Neural-network predictions for materials that may not exist

| formula | functional | electron injection barrier [eV] |
|---|---|---|
| Sr-terminated SrZrO3(101) with a Tl(0001) overlayer | ML-r2SCAN+rVV10 with HSE06 band edges | 2.11 |
| La2O3(0001) with a Zn(0001) overlayer | ML-r2SCAN+rVV10 with HSE06 band edges | 2.05 |
| K-terminated KMgF3(001) with a W(110) overlayer | ML-r2SCAN+rVV10 with HSE06 band edges | 5.56 |
| LiTaO3(11−20) with a Sn(100) overlayer | ML-r2SCAN+rVV10 with HSE06 band edges | 0.99 |
| BP(110) with a TiAl(101) overlayer | ML-r2SCAN+rVV10 with HSE06 band edges | 1.22 |
| V2O5(001) with a TiN(001) overlayer | ML-r2SCAN+rVV10 with HSE06 band edges | 0.44 |
| CaCO3(10−14) with a W(110) overlayer | ML-r2SCAN+rVV10 with HSE06 band edges | 3.24 |
| Al(111) on BaO(001) (rock salt structure) | ML-r2SCAN+rVV10 with HSE06 band edges | 0.36 |
| LaAlO3(11−20) with a Ni(111) overlayer | ML-r2SCAN+rVV10 with HSE06 band edges | 1.67 |
| TiO2-terminated BaTiO3(001) with a Pb(111) overlayer | ML-r2SCAN+rVV10 with HSE06 band edges | 0.02 |
| SrO(001) with a CuAu(101) overlayer | ML-r2SCAN+rVV10 with HSE06 band edges | 2.77 |
| YAlO3(010) with a TiN(001) overlayer | ML-r2SCAN+rVV10 with HSE06 band edges | 3.10 |
| MgWO4(−111) with a Pb(111) overlayer | ML-r2SCAN+rVV10 with HSE06 band edges | 0.44 |
| CoAl(110) on MgWO4(−111) (wolframite structure) | ML-r2SCAN+rVV10 with HSE06 band edges | 0.79 |
| brookite-structured TiO2(110) with a Pt(111) overlayer | ML-r2SCAN+rVV10 with HSE06 band edges | 0.83 |
| β-gallia-structured Ga2O3(100) with a NiAl(110) overlayer | ML-r2SCAN+rVV10 with HSE06 band edges | 0.29 |